Properties predicted by machine learning for materials that may not exist

Calculations on BL Fe3S4 with ML-r²SCAN+rVV10 (remark: this method failed a lab check) yield an energy per unit area required to separate the layers of 0.381 J m-2.
With ML-r2SCAN, we obtain for glassy Ni56W23S21 (remark: a learned potential made the glass) a ΔEf of -0.11 eV per atom.
Calculations on Ge3Ni4Zn (R3) with ML-r2SCAN yield a bulk modulus B0 of 160 GPa.
With ML-r²SCAN+rVV10, we obtain for amorphous Sn63Sb26Zn11 oxide (remark: a learned potential made the glass) a mass density of 6.34 g/cm³.